Estimates for ideal, clean interfaces

rock-salt NaI(100) covered by bcc Ta(110) was studied in ML-predicted r2SCAN+rVV10 (remark: this method failed a lab check: work of separation), where its ideal work of separation (W_sep) equals 0.51 J m-2.
γ′-Cu3Al(100) covered by tetragonal Ni2B(101) was studied in ML-predicted r2SCAN+rVV10, where its ideal work of separation (W_sep) equals 3.66 J m-2.
Within ML-predicted r2SCAN+rVV10, orthorhombic GeSe(100) covered by orthorhombic Nb2B3(111) (remark: this method failed a lab check: work of separation) is found to have an ideal work of separation (W_sep) of 1.45 J m-2.
P63/mmc Mg(10-11) on P3121 GeO2(10-10) was studied in ML-predicted r2SCAN+rVV10 (remark: this method failed a lab check: work of separation), where its ideal work of separation (W_sep) equals 3.18 J m-2.
Within ML-predicted r2SCAN+rVV10, tetragonal BaTiO3(210) covered by cubic FeCo(110) (remark: this method failed a lab check: work of separation) is found to have an ideal work of separation (W_sep) of 1.77 J m-2.
Pmmn RuB2(001) on P21/m MoTe2(001) was studied in ML-predicted r2SCAN+rVV10, where its ideal work of separation (W_sep) equals 1.55 J m-2.
Within ML-predicted r2SCAN+rVV10, tetragonal Nb4O5(100) covered by tetragonal ZrH2(112) is found to have an ideal work of separation (W_sep) of 4.05 J m-2.
Within ML-predicted r2SCAN+rVV10, rhombohedral RbLuS2(10-11) covered by hexagonal Hf(10-10) (remark: this method failed a lab check: work of separation) is found to have an ideal work of separation (W_sep) of 1.14 J m-2.
Within ML-predicted r2SCAN+rVV10, cubic SnF3(110) covered by cubic MgPd(110) (remark: this method failed a lab check: work of separation) is found to have an ideal work of separation (W_sep) of 1.82 J m-2.
Within ML-predicted r2SCAN+rVV10, P63/mmc Er(10-10) on Im-3m Ta(110) is found to have an ideal work of separation (W_sep) of 3.28 J m-2.
β-Ta2N(10-10) covered by tetragonal TiGa3(112) was studied in ML-predicted r2SCAN+rVV10, where its ideal work of separation (W_sep) equals 3.68 J m-2.
Within ML-predicted r2SCAN+rVV10, R-3 Mo3Te4(10-11) on Pbcn Mo2C(111) is found to have an ideal work of separation (W_sep) of 2.32 J m-2.